# Learned estimates of DFT results for real and hypothetical materials (not simulated directly)

Calculations on a neutral Cu vacancy in HfCuP2 in P3m1 (Cu-rich) with ML-r2SCAN meta-GGA yield a formation energy of 0.9 eV.
With ML-r2SCAN meta-GGA, we obtain for Al at infinite dilution in cubic Mo in Im3̄m a heat of solution from its element of -0.7 eV.
With ML-r2SCAN meta-GGA, we obtain for cubic dysprosium palladium germanide DyPdGe in F4̄3m a formation energy of -0.9 eV per atom.
With ML-r²SCAN+rVV10 with HSE06 band edges, we obtain for a Th(100) (Fm3̄m) contact to PbPo(100) (Fm3̄m) (remark: this method failed a lab check) an electron barrier of -0.2 eV.
Calculations on Ca and Ti on each other's sites in Ca3TiN5 in P63/mcm (charge: 0) with ML-r²SCAN+rVV10 yield an energy to exchange two nearby atoms of 2.6 eV.
With ML-r²SCAN+rVV10, we obtain for the (101) surface plane of monoclinic bismuth scandium sulfide Bi₃ScS₆ in P2₁/m an ionization potential of 5.5 eV.
With ML-r2SCAN meta-GGA, we obtain for monoclinic AlMgLiSi₃As₆ in Cc a hole mass of 0.6 m_e.
Calculations on monoclinic thallium thorium bromide Tl₂ThBr₆ in P2₁/c with ML-r²SCAN+rVV10 yield a hole mass of 2.5 m_e.